compound; space group; system; functional; remark; result
Cu₂CdSnTe₄; I4̄2m; chromium substitutional on tin, in the growth that favours it most; ML-r2SCAN+rVV10 with HSE06 band edges; further charges may be stable; midgap formation energy 1.11 eV
CuBAs₂P₂; Pbam; oxygen substitutional on arsenic, in the growth that favours it most; ML-r2SCAN+rVV10 with HSE06 band edges; further charges may be stable; midgap formation energy 3.10 eV
orthorhombic Sc₂Mo₃O₁₂; -; interstitial hydrogen; an ML model of the study of a defect (r2SCAN, against HSE06's band edges); further charges may be stable; defect formation energy E_f (E_F at midgap, most favorable chemical potentials) 0.04 eV
Cu₂GaAlS₄; I4̄; gallium-on-aluminum antisite defect, in the growth that favours it most; ML-r2SCAN+rVV10 with HSE06 band edges; further charges may be stable; midgap formation energy -0.04 eV
Ag3PaS4; P2/m; Ni on Pa's site; an ML model of the study of a defect (r2SCAN, against HSE06's band edges); further charges may be stable; defect formation energy E_f (E_F at midgap, most favorable chemical potentials) 1.11 eV
MgSiO3; C2/c; interstitial Cl; an ML model of the study of a defect (r2SCAN, against HSE06's band edges); further charges may be stable; defect formation energy E_f (E_F at midgap, most favorable chemical potentials) 5.31 eV
PtGeSe; Pca21; interstitial H; an ML model of the study of a defect (r2SCAN+rVV10, against HSE06's band edges); further charges may be stable; defect formation energy E_f (E_F at midgap, most favorable chemical potentials) 1.47 eV
Ag₂GeSe₂S; Cmc2₁; interstitial oxygen; an ML model of the study of a defect (r2SCAN+rVV10, against HSE06's band edges); further charges may be stable; defect formation energy E_f (E_F at midgap, most favorable chemical potentials) 1.40 eV
BaNb₂O₆; Pbam; lanthanum substitutional on barium, in the growth that favours it most; ML-r2SCAN with HSE06 band edges; further charges may be stable; midgap formation energy -1.37 eV
C17H15ClO2; P21; H on C's site, in the growth that favours it most; ML-r2SCAN with HSE06 band edges; further charges may be stable; midgap formation energy 1.17 eV
Li₂Mg₂(SO₄)₃; Pbcn; fluorine substitutional on oxygen, in the growth that favours it most; ML-r2SCAN with HSE06 band edges; further charges may be stable; midgap formation energy 1.44 eV
Bi₁₂CO₂₀; I23; bismuth-on-carbon antisite defect, in the growth that favours it most; ML-r2SCAN with HSE06 band edges; further charges may be stable; midgap formation energy 1.22 eV
Zn₂As₂O₇; C2/c; molybdenum substitutional on arsenic, in the growth that favours it most; ML-r2SCAN with HSE06 band edges; further charges may be stable; midgap formation energy -0.20 eV
HgS; P3₂21; interstitial lithium; an ML model of the study of a defect (r2SCAN+rVV10, against HSE06's band edges); further charges may be stable; defect formation energy E_f (E_F at midgap, most favorable chemical potentials) 0.45 eV
Al4NiTe2WS8; I-42m; W vacancy, in the growth that favours it most; ML-r2SCAN+rVV10 with HSE06 band edges; further charges may be stable; midgap formation energy 2.76 eV
Rb₂SrCeO₄; P2/m; iron substitutional on cerium, in the growth that favours it most; ML-r2SCAN with HSE06 band edges; further charges may be stable; midgap formation energy 1.64 eV
Pm₂Si₂O₇; C2/m; silicon-on-promethium antisite defect, in the growth that favours it most; ML-r2SCAN with HSE06 band edges; further charges may be stable; midgap formation energy 2.02 eV
SrAcAlTiO₆; F4̄3m; interstitial hydrogen; an ML model of the study of a defect (r2SCAN, against HSE06's band edges); further charges may be stable; defect formation energy E_f (E_F at midgap, most favorable chemical potentials) 1.31 eV
FeInS₃; R3̄; indium-site vacancy, in the growth that favours it most; ML-r2SCAN+rVV10 with HSE06 band edges; further charges may be stable; midgap formation energy 1.54 eV
NbS₃; P1̄; bromine substitutional on sulfur, in the growth that favours it most; ML-r2SCAN+rVV10 with HSE06 band edges; further charges may be stable; midgap formation energy 1.59 eV
AlBi₂₇SO₄₄; P2₁; bismuth-on-aluminum antisite defect, in the growth that favours it most; ML-r2SCAN with HSE06 band edges; further charges may be stable; midgap formation energy 0.71 eV
K₂SnSe₂; P2₁/c; sulfur substitutional on tin; an ML model of the study of a defect (r2SCAN+rVV10, against HSE06's band edges, with one trapped carrier's self-interaction removed); further charges may be stable; defect formation energy E_f (E_F at midgap, most favorable chemical potentials) 1.46 eV
ordered In₀.₇₅Ga₀.₂₅P; P4̄3m; arsenic substitutional on indium; an ML model of the study of a defect (r2SCAN, against HSE06's band edges); further charges may be stable; defect formation energy E_f (E_F at midgap, most favorable chemical potentials) 1.45 eV
CaCN2; R-3m; Mg on Ca's site, in the growth that favours it most; ML-r2SCAN with HSE06 band edges; further charges may be stable; midgap formation energy 0.55 eV
ordered In₀.₇₅Ga₁.₂₅O₃; Ia3̄d; interstitial hydrogen; an ML model of the study of a defect (r2SCAN, against HSE06's band edges); further charges may be stable; defect formation energy E_f (E_F at midgap, most favorable chemical potentials) -0.35 eV
LaZnPO; P4/nmm; La on Zn's site, in the growth that favours it most; ML-r2SCAN with HSE06 band edges; further charges may be stable; midgap formation energy 2.61 eV
BAs; F4̄3m; aluminum substitutional on boron; an ML model of the study of a defect (r2SCAN, against HSE06's band edges); further charges may be stable; defect formation energy E_f (E_F at midgap, most favorable chemical potentials) 2.31 eV
TiS₂; R3̄m; interstitial hydrogen; an ML model of the study of a defect (r2SCAN+rVV10, against HSE06's band edges); further charges may be stable; defect formation energy E_f (E_F at midgap, most favorable chemical potentials) 0.76 eV
InTe; R3m; nitrogen substitutional on tellurium, in the growth that favours it most; ML-r2SCAN+rVV10 with HSE06 band edges; further charges may be stable; midgap formation energy 2.17 eV
Be₄SnB₄C₃N₁₂; P6₃/m; interstitial phosphorus, in the growth that favours it most; ML-r2SCAN with HSE06 band edges; further charges may be stable; midgap formation energy 6.22 eV
Y₂(SeO₄)₃; Pbcn; yttrium interstitial, in the growth that favours it most; ML-r2SCAN with HSE06 band edges; further charges may be stable; midgap formation energy 3.81 eV
BeZnSi₂As₄; I4̄; cobalt substitutional on silicon; an ML model of the study of a defect (r2SCAN, against HSE06's band edges); further charges may be stable; defect formation energy E_f (E_F at midgap, most favorable chemical potentials) 1.65 eV